Estimates, from a fitted model

ML-estimated highest zone-centre phonon frequency [cm⁻¹]
La$_2$Mg$_{0.95}$Co$_{0.05}$NiO$_6$Pr$_{0.1}$, 681
ZnBr, 271
CeLaN$_2$, 488
FeCr$_2$Ba$_4$S$_6$F$_4$, 463
La$_{10}$Te$_{19}$, 151
YAl3B4S12, 930
TiFe4SiO8, 894
ErAsO$_3$, 762
P2$_1$3 TiAg$_3$P$_3$NO$_9$, 1230
NiLi$_2$C, 1086
NiScP$_6$S$_{12}$H$_{24}$O$_6$, 2633
NbLuBa$_2$O$_6$, 810
KZnAsO4, 900
TaSN, 687
VSm, 201
FeEu$_2$H$_6$, 1572
Cs3PdPt9Au3, 226
FeB$_4$O$_9$H$_3$, 2525
P2$_1$/c PrRbP$_4$S$_{12}$, 607
Rb2RhC2, 1910
VCrSe4, 325
R3c K$_3$PO$_3$, 839
K$_{0.67}$Rb$_{0.33}$I, 109
FeAl3B4O12, 1323